compound  symmetry  method  stiffness matrix element C$_{33}$ [GPa]
Na$_{2}$Au$_{4}$Zn$_{3}$  P2$_{1}$/c  ML-r²SCAN  108
In$_{4}$Si  I4/m  ML-r²SCAN  57